ML-r²SCAN+U gives GdCo$_{5}$O$_{10}$ (space group No. 1) an effective mass of holes of 7 m_e. ML-r²SCAN+rVV10 gives B9H10AgNO3 (space group P21) an effective mass of holes of 7 m_e. ML-DFT (r2SCAN) gives Na$_{3}$HgF$_{7}$ (space group No. 8) an effective mass of holes of 11 m_e. ML-r²SCAN+rVV10 gives C$_{5}$Cl$_{5}$S$_{5}$O$_{2}$ (space group No. 2) an effective mass of holes of 7 m_e. ML-r²SCAN+U predicts that Cs$_{4}$Mn$_{3}$Cl$_{10}$ (space group No. 139) has an effective mass of holes of 8 m_e. ML-r²SCAN+rVV10 gives GaGe$_{8}$As (space group No. 160) an effective mass of holes of 0.26 m_e. ML-r²SCAN+rVV10 gives Ba$_{8}$As$_{5}$Cl (space group No. 82) an effective mass of holes of 1.0 m_e. ML-r²SCAN+rVV10 gives ordered Rb$_{1.5}$Cs$_{0.5}$Po (space group No. 149) an effective mass of holes of 5 m_e.